{"formula": "BaPd15Al4", "sg": "P4/mmm", "xc": "ML-r²SCAN", "Young modulus [GPa]": 112}
{"formula": "Ir6GaSn", "sg": "P4/mmm", "xc": "ML-r²SCAN", "Young modulus [GPa]": 335}
{"formula": "Pt3In2P2", "sg": "R-3m", "xc": "ML-r²SCAN", "Young modulus [GPa]": 103}
{"formula": "cuprous phosphide", "sg": "Pm-3m", "xc": "ML-r²SCAN", "Young modulus [GPa]": 128}